# Output of a DFT surrogate for materials that may not exist

## rhombohedral Sn$_{4}$Sb$_{10}$Te$_{6}$S$_{5}$ (R3m)
ML-r2SCAN+rVV10 results
remark: without LO-TO splitting
highest-frequency Γ mode without LO–TO splitting: 243 cm-1

## cubic Sr$_{6}$Sb$_{23}$(100) (Fm$\bar{3}$m)
ML-r2SCAN results
specific surface energy: 0.33 J/m2

## P63/m Nb3Te4(10-10) on P42/mnm MgF2(110)
ML-r2SCAN+rVV10 results
remark: this method failed a lab check
work of separation W$_{sep}$: 0.53 J/m2

## monoclinic Ag$_{2}$InS$_{3}$(11$\bar{1}$) (Cc)
ML-r2SCAN+rVV10 results
specific surface energy: 0.49 J/m2